Surrogate-model predictions

| Compound | Case | Functional | Remark | Result |
|---|---|---|---|---|
| ferroelectric orthorhombic hafnium dioxide | O$_{\mathrm{i}}$–Fe$_{\mathrm{i}}$ pair | ML-estimated HSE06 hybrid DFT | shallow levels aren't counted | transition level ε(1−/2−) measured from the VBM 3.96 eV |
| corundum (aluminium oxide) | Te$_{\mathrm{O}}$–Ca$_{\mathrm{Al}}$ pair | ML-estimated HSE06 hybrid DFT | shallow levels aren't counted | transition level ε(0/1−) measured from the VBM 2.9 eV |